amorphous As25Al22Sb14Se39
functional: ML-r²SCAN+rVV10
remark: a learned potential made the glass
mean coordination number: 3

amorphous Ge10Sb8Te74Se8
functional: ML-r²SCAN+rVV10
remark: a learned potential made the glass
mean coordination number: 2

amorphous Co66P12Mo12C10
functional: ML-r2SCAN
remark: a learned potential made the glass
mean coordination number: 12

melt-quenched amorphous gallium-antimony-tellurium-selenium (14 at.% Ga, 18 at.% Sb, 30 at.% Te and 38 at.% Se)
functional: ML-r²SCAN+rVV10
remark: a learned potential made the glass
mean coordination number: 3

amorphous Ta77C23
functional: ML-r2SCAN
remark: a learned potential made the glass
mean coordination number: 11

amorphous As6Ge9Te53S32
functional: ML-r²SCAN+rVV10
remark: a learned potential made the glass
mean coordination number: 2

melt-quenched amorphous gallium-hafnium-tellurium (39 at.% Ga, 13 at.% Hf and 48 at.% Te)
functional: ML-r²SCAN+rVV10
remark: a learned potential made the glass
mean coordination number: 4

amorphous cobalt-niobium (81 at.% Co and 19 at.% Nb)
functional: ML-r2SCAN
remark: a learned potential made the glass
mean coordination number: 13

amorphous calcium-zirconium-zinc (68 at.% Ca, 17 at.% Zr and 15 at.% Zn)
functional: ML-r2SCAN
remark: a learned potential made the glass
mean coordination number: 12

melt-quenched amorphous arsenic-phosphorus-tellurium (27 at.% As, 32 at.% P and 41 at.% Te)
functional: ML-r²SCAN+rVV10
remark: a learned potential made the glass
mean coordination number: 3

melt-quenched amorphous Si0.837C0.109N0.054:H (8 at.% H, ρ = 2.580 g/cm³)
functional: ML-r²SCAN+rVV10
remark: a learned potential made the glass; the potential biases the coordination
mean coordination number: 4

amorphous tungsten-molybdenum-aluminum (64 at.% W, 26 at.% Mo and 10 at.% Al)
functional: ML-r2SCAN
remark: a learned potential made the glass
mean coordination number: 13

amorphous Sb14Si14S72
functional: ML-r²SCAN+rVV10
remark: a learned potential made the glass
mean coordination number: 2

melt-quenched amorphous boron-carbon (48 at.% B and 52 at.% C, ρ = 2.778 g/cm³)
functional: ML-r²SCAN+rVV10
remark: a learned potential made the glass; the potential biases the coordination
mean coordination number: 4

melt-quenched amorphous arsenic-antimony-tellurium (53 at.% As, 15 at.% Sb and 32 at.% Te)
functional: ML-r²SCAN+rVV10
remark: a learned potential made the glass
mean coordination number: 3

melt-quenched amorphous molybdenum-boron-nitrogen (9 at.% Mo, 12 at.% B and 79 at.% N)
functional: ML-r2SCAN
remark: a learned potential made the glass
mean coordination number: 5

melt-quenched amorphous germanium-tellurium-selenium (6 at.% Ge, 42 at.% Te and 52 at.% Se)
functional: ML-r²SCAN+rVV10
remark: a learned potential made the glass
mean coordination number: 2

amorphous Fe42B35Ni13Al10
functional: ML-r2SCAN
remark: a learned potential made the glass
mean coordination number: 12

amorphous Co75B11Hf14
functional: ML-r2SCAN
remark: a learned potential made the glass
mean coordination number: 12

melt-quenched amorphous zirconium-gallium-arsenic-tellurium (29 at.% Zr, 19 at.% Ga, 5 at.% As and 47 at.% Te)
functional: ML-r²SCAN+rVV10
remark: a learned potential made the glass
mean coordination number: 5

melt-quenched amorphous germanium-arsenic-tellurium (40 at.% Ge, 15 at.% As and 45 at.% Te)
functional: ML-r²SCAN+rVV10
remark: a learned potential made the glass
mean coordination number: 3

amorphous Co82Ge10Sc8
functional: ML-r2SCAN
remark: a learned potential made the glass
mean coordination number: 12

melt-quenched amorphous germanium-antimony-sulfur (30 at.% Ge, 2 at.% Sb and 68 at.% S)
functional: ML-r²SCAN+rVV10
remark: a learned potential made the glass
mean coordination number: 3

amorphous nickel-hafnium-niobium-boron (37 at.% Ni, 34 at.% Hf, 25 at.% Nb and 4 at.% B)
functional: ML-r2SCAN
remark: a learned potential made the glass
mean coordination number: 12

melt-quenched amorphous germanium-silicon-tellurium-sulfur (15 at.% Ge, 17 at.% Si, 33 at.% Te and 35 at.% S)
functional: ML-r²SCAN+rVV10
remark: a learned potential made the glass
mean coordination number: 3

melt-quenched amorphous aluminum-germanium-selenium (29 at.% Al, 37 at.% Ge and 34 at.% Se)
functional: ML-r²SCAN+rVV10
remark: a learned potential made the glass
mean coordination number: 4

melt-quenched amorphous titanium-gallium-calcium-sulfur (53 at.% Ti, 22 at.% Ga, 11 at.% Ca and 14 at.% S)
functional: ML-r²SCAN+rVV10
remark: a learned potential made the glass
mean coordination number: 11

amorphous molybdenum-phosphorus (64 at.% Mo and 36 at.% P)
functional: ML-r2SCAN
remark: a learned potential made the glass
mean coordination number: 11

melt-quenched amorphous Si0.818B0.182:H (34 at.% H, ρ = 2.152 g/cm³)
functional: ML-r²SCAN+rVV10
remark: a learned potential made the glass; the potential biases the coordination
mean coordination number: 4

amorphous Al34S58Se8
functional: ML-r²SCAN+rVV10
remark: a learned potential made the glass
mean coordination number: 4

amorphous Ta64N36 at 2.564 g/cm³
functional: ML-r²SCAN+rVV10
remark: a learned potential made the glass; the potential biases the coordination
mean coordination number: 7

melt-quenched amorphous germanium-arsenic-tellurium (16 at.% Ge, 44 at.% As and 40 at.% Te)
functional: ML-r²SCAN+rVV10
remark: a learned potential made the glass
mean coordination number: 3